Predictions of a model fitted to DFT for materials that may not exist:

a-SiO2/a-HfO2 (oxide layer: 75% Al + 25% Po)
functional: ML-r2SCAN
remark: a learned potential made the glass; this method failed a lab check; the HfO2 is largely crystalline
ΔV_th: -0.397 V

Ni (100)/LaYO3 (001) contact
functional: ML-r2SCAN+rVV10 with HSE06 band edges
remark: this method failed a lab check
n-type Schottky barrier height: 2.91 eV

P7Pt4Y3 (#12)
functional: ML-r2SCAN
plasma frequency ω_p: 2.75 eV

FeNb2Si3 (#194)
functional: ML-HSE06
predicted band gap: 0.00 eV

InSb/Al0.1875Ga0.8125Sb on GaSb(001)
functional: ML-HSE06+SOC
remark: this method failed a lab check
barrier height for holes going from InSb to Al0.1875Ga0.8125Sb: 0.39 eV

AlTaO4 (001)/PtO2 (010) heterostructure
functional: ML-r2SCAN+rVV10 with HSE06 band edges
barrier height for holes going from AlTaO4 to PtO2: -1.28 eV

AlGa5V4 (#83)
functional: ML-r2SCAN
plasma frequency ω_p: 2.54 eV

AsGaSeSn (#160)
functional: ML-HSE06+D3
predicted band gap: 0.75 eV